Output of a DFT surrogate for possibly hypothetical materials

At the ML-r2SCAN+rVV10 with HSE06 band edges level, a S-on-Sr antisite in Sr2Hf3S8 (C2/m) (remark: further charges may be stable) shows a (0/-1) thermodynamic transition level above the valence band edge of 1.48 eV.